Estimates for ideal, clean interfaces

| Formula | Functional | Remark | Ideal work of separation [J/m^2] |
|---|---|---|---|
| Pt(001) in contact with ruthenium diboride-type OsB2(110) | surrogate r2SCAN+rVV10 | this method has passed no lab check, and failed one on pairs that react | 4.46 |
| Fddd TiSi2(001)/P63/mmc La(0001) junction | surrogate r2SCAN+rVV10 | - | 2.68 |
| Cmcm ScSi(010)/R-3m LaSb5O12(10-14) junction | surrogate r2SCAN+rVV10 | this method failed a lab check: work of separation | 2.2 |
| Fm-3m YSb(100) on I-42m V3S(110) | surrogate r2SCAN+rVV10 | - | 1.78 |